These calculated values have been blurred a little, so none is exact.

Evaluating the impurity-vacancy binding energy (positive for attraction) for Sn migration by the vacancy mechanism in Ta (Im-3m, bcc, on Ta's site, paired with a vacancy of Ta) with approximate r²SCAN gives about 0.4 eV.
The approximate r2SCAN+rVV10 with HSE06 band edges data give the Ev(ZrS2) - Ev(HfSeS) for HfSeS on ZrS2 (remark: this method failed a lab check: barrier for holes) as -0.8 eV.
Note on monolayer WSSe (Se side down) on TiC(100): Wad (unrelaxed) with approximate r2SCAN+rVV10 is about 0.1 J/m².
The short answer is that the approximate PBE0 complex binding energy (F_O^1+ + Li_Be^0 -> (F_O–Li_Be)^1+, energy cost of separating the pair) for F_O-Li_Be in bromellite (BeO) is about 0.23 eV.
The approximate r²SCAN value of the E(solute at interface) − E(solute in bulk In0.5Al0.5As) for Zn substituting for Al, Ga or In at the In0.5Al0.5As/In0.5Ga0.5As(001) interface (sheet concentration of 0.72×10¹⁴ atoms/cm²) is -0.2 eV.
In this work, the E(1+/3+) - E_VBM for C_O-F_O in HfZrO4 (Pc, No. 7, alloy in an ordered configuration) at the approximate r²SCAN level is 2.21 eV.
